strontium magnesium indium germanide SrMg$_2$InGe [I4mm, tetragonal]; ML-r2SCAN; 650 nm reflectance: 54.9 %